Machine-learning estimates, not calculations

| Formula | Space group | Case | Theory | Remark | Result |
|---|---|---|---|---|---|
| baddeleyite-type HfO2 | - | La on Hf's site next to Mn on Hf's site | estimated HSE06 | - | energy released by the reaction La_Hf(0) + Mn_Hf(+1) → La_Hf–Mn_Hf(+1) 0.74 eV |
| cubic BAs | F-43m | nearest-neighbor pair of a vacancy on the As site and Na substituting for B | ML-predicted HSE06 | - | binding energy (positive if they attract) (Na_B(-2) + v_As(0) → Na_B–v_As(-2)) 2.64 eV |
| 4H-SiC | - | As on Si's site next to I on Si's site | surrogate HSE06 | - | binding energy (positive if they attract) (As_Si(+1) + I_Si(0) → As_Si–I_Si(+1)) 0.14 eV |
| hexagonal La2O3 | P-3m1 | As_La-V_O complex | ML-predicted HSE06 | shallow levels aren't counted | ε(+4/+2) above the valence band maximum 2.35 eV |